Estimated by a model fitted to DFT

| Formula | Functional | Remark | Work of separation [J m-2] |
|---|---|---|---|
| ScPd3(110) (Pm-3m) on a GaAs(110) (F-43m) substrate | ML-predicted r²SCAN+rVV10 | this method failed a lab check: work of separation | 2.2 |
| Cd(0001)/LaScO3(100) | ML-predicted r²SCAN+rVV10 | this method failed a lab check: a work of adhesion's change between two substrates | 0.7 |
| Re(0001)/CaF2(111) | ML-predicted r²SCAN+rVV10 | this method failed a lab check: a work of adhesion's change between two substrates | 0.5 |
| Ta3Al2C(100) (P4132) on a BaNiF6(10-10) (R-3m) substrate | ML-predicted r²SCAN+rVV10 | this method failed a lab check: work of separation | 4 |
| CuMnAs(100) (P4/nmm) on an YH2(111) (Fm-3m) substrate | ML-predicted r²SCAN+rVV10 | - | 2 |
| C2/m Ti8Se3(001) on P4/mmm CuAu(001) | ML-predicted r²SCAN+rVV10 | - | 3 |
| Fm-3m Au(100) on Pa-3 RuSe2(100) | ML-predicted r²SCAN+rVV10 | this method failed a lab check: work of separation | 1.5 |
| SrSn(010) (Cmcm) on a CuPN2(100) (I-42d) substrate | ML-predicted r²SCAN+rVV10 | this method failed a lab check: work of separation | 2.4 |
| Cmcm ScSi(010) on Pm-3m CuAu3(110) | ML-predicted r²SCAN+rVV10 | - | 3.1 |
| Sn(101) (I41/amd) on a CaBr2(100) (Pnnm) substrate | ML-predicted r²SCAN+rVV10 | this method failed a lab check: work of separation | 0.2 |
| NiB(010) (Cmcm) on a Ti6Ge5(110) (Ibam) substrate | ML-predicted r²SCAN+rVV10 | - | 3 |
| PtSn2(110) (Fm-3m) on a RhSi(110) (P213) substrate | ML-predicted r²SCAN+rVV10 | - | 2.1 |
| Na2Te(110) (Fm-3m) on a MnTiO3(10-14) (R-3) substrate | ML-predicted r²SCAN+rVV10 | - | 0.9 |
| P4/nmm LaOBr(001) on Ibam SiSe2(010) | ML-predicted r²SCAN+rVV10 | - | 0.3 |
| PdAs2(111) (Pa-3) on a TmAu(111) (Pm-3m) substrate | ML-predicted r²SCAN+rVV10 | - | 3 |
| Pb(001) on WO3(−101) (monoclinic tungsten trioxide structure) | ML-predicted r²SCAN+rVV10 | this method failed a lab check: a work of adhesion's change between two substrates | 0.6 |